These calculated values have been blurred a little, so none is exact

approximate HSE06 run on 4H-SiC, aluminum atom occupying a silicon site next to boron replacing a carbon atom finished: binding energy associated with Al_Si(0) + B_C(+1) + 3 h⁺ → Al_Si–B_C(+4) = 1.34 eV
approximate HSE06 run on monoclinic HfO2 (P21/c), C occupying one O site and Nb substituting for Hf on neighbouring sites finished: neutral-state association energy = 1.5 eV
approximate HSE06 run on wurtzite GaN, substitutional Fe on the Ga site in the first coordination shell of an extra Ga atom between lattice sites (remark: Fe_Ga–Ga_i(+1) has rearranged away from the named sites) finished: binding energy in the neutral charge state = 3.71 eV
approximate HSE06 run on θ-Al2O3, H interstitial finished: +1/-1 level, VBM-referenced = 3.92 eV